Estimates for ideal, clean interfaces

Crystal; Theory; Remark; Work of separation [J/m^2]
orthorhombic Sr₃SiO(010)/orthorhombic CaPtO₃(110) stack; ML-predicted r2SCAN+rVV10; -; 3.3
hexagonal CuS(0001)/cubic Li₂AgSb(110) stack; ML-predicted r2SCAN+rVV10; this method failed a lab check: work of separation; 1.2
TaN(112̄0) [P6̄m2]/trigonal GaPO₄(101̄0) stack; ML-predicted r2SCAN+rVV10; this method failed a lab check: work of separation; 1.8
tetragonal TiAl(110)/cubic Ir(111) stack; ML-predicted r2SCAN+rVV10; -; 5.3